Estimates from a network trained on simulations for possibly hypothetical materials

| compound | space group | method | N(EF) [per eV per atom] |
|---|---|---|---|
| Hf2 Ni9 Sc1 | R-3m, #166 | ML-DFT (r2SCAN) | 0.75 |
| Al3 Ga1 Pd2 | P63/mmc, #194 | ML-DFT (r2SCAN) | 0.248 |
| As3 P2 Sc6 Te1 | C2/m, #12 | ML-DFT (r2SCAN) | 0.187 |
| Au3 Ga4 Zn2 | C2/m, #12 | ML-DFT (r2SCAN) | 0.288 |
| Ir1 La2 Si2 | P4/mbm, #127 | ML-DFT (r2SCAN) | 0.646 |
| Al3 Ga4 Ir1 Mg2 | P212121, #19 | ML-DFT (r2SCAN) | 0.252 |
| Ba2 Ga17 | R-3m, #166 | ML-DFT (r2SCAN) | 0.357 |
| Ga1 Si10 Ti2 V2 W4 | I4/mmm, #139 | ML-DFT (r2SCAN) | 0.317 |
| Ga3 Ru4 V1 | I4/mmm, #139 | ML-DFT (r2SCAN) | 0.536 |
| Ba4 Ca4 Sr1 | I4/mmm, #139 | ML-DFT (r2SCAN) | 1.09 |
| Ti4TaAl5 | P4/mmm | ML-DFT (r2SCAN) | 0.635 |
| C2 Cu1 Ga1 Sc6 | Fm-3m, #225 | ML-DFT (r2SCAN) | 0.699 |
| Ba1 Pt14 Rh5 Sr1 Zn5 | P312, #149 | ML-DFT (r2SCAN) | 0.74 |
| Ag1 Cr1 In2 Rh4 | P4/mmm, #123 | ML-DFT (r2SCAN) | 0.456 |
| Al9 Mg4 Y2 Zn6 | P1, #1 | ML-DFT (r2SCAN) | 0.291 |
| C5 Ga1 Ti3 V6 | Pmmm, #47 | ML-DFT (r2SCAN) | 0.507 |
| Cr5 Ge1 | P-1, #2 | ML-DFT (r2SCAN) | 0.331 |
| Au18 Ge1 In1 Sr1 Zn6 | Amm2, #38 | ML-DFT (r2SCAN) | 0.281 |
| Bi3 Na1 O7 | C2221, #20 | ML-DFT (r2SCAN) | 0.165 |
| Mg1 Sn4 Te5 | I4/mmm, #139 | ML-r²SCAN+rVV10 | 0.0133 |
| Ir1 Mg1 Mn1 S4 | Imma, #74 | ML-DFT (r2SCAN) | 0.235 |
| Ga2 Nb3 Ni4 | Cmce, #64 | ML-DFT (r2SCAN) | 0.617 |
| Au3 Sn1 Zr1 | P-1, #2 | ML-DFT (r2SCAN) | 0.324 |
| Nb2 Y1 | P-1, #2 | ML-r²SCAN+rVV10 | 1.08 |
| Mo4ZnInSi2 | P-6m2 | ML-DFT (r2SCAN) | 0.534 |
| Pd3 Sn2 Tl2 | P4/mmm, #123 | ML-DFT (r2SCAN) | 0.370 |
| As1 Fe1 Te5 | Cmcm, #63 | ML-r²SCAN+rVV10 | 0.399 |
| Ga3 Y1 Zn9 | C2/m, #12 | ML-DFT (r2SCAN) | 0.236 |
| Ba4 Ca3 Sb9 | P63/mmc, #194 | ML-r²SCAN+rVV10 | 0.205 |
| Ca1 Cu1 Si2 Zn1 | I-4m2, #119 | ML-DFT (r2SCAN) | 0.191 |
| Ba2 Pt7 | R-3m, #166 | ML-DFT (r2SCAN) | 0.523 |
| C4 Hf1 Nb2 U1 | I4mm, #107 | ML-DFT (r2SCAN) | 0.473 |